Machine-learning estimates, not calculations

- hexagonal SrPd₅(112̄1) on cubic BaMoO₃(111): ML-r²SCAN+rVV10 interfacial work of separation 2.8 J m⁻²